Properties predicted by machine learning for possibly hypothetical materials (not calculations).

ML-HSE06 run on triclinic Al₂MoO₆ (P-1, no. 2) finished: refractive index = 1.91
ML-HSE06 run on monoclinic Sn₂Sb₂O₇ (P2₁/c, no. 14) finished: refractive index = 2.11
ML-r²SCAN and r²SCAN+rVV10 run on Si2SnS6 (P21/c) finished: refractive index = 2.29
ML-HSE06 run on triclinic CaAg₂SiSeS₃ (P1, no. 1) finished: refractive index = 2.39
ML-r²SCAN, of the electrons alone, at long wavelengths run on rhombohedral KSbS₂ (R-3m, no. 166) finished: refractive index = 2.79
ML-r²SCAN, of the electrons alone, at long wavelengths run on monoclinic NaScS₂ (C2/c, no. 15) finished: refractive index = 2.33
ML-r²SCAN and r²SCAN+rVV10 run on hexagonal In₅Cu₃Ag₄Te₁₆P₂ (P6₃mc, no. 186) finished: refractive index = 3.55
ML-r²SCANh, of the electrons alone, at long wavelengths run on AgGaS2 (I-42d) finished: refractive index = 2.42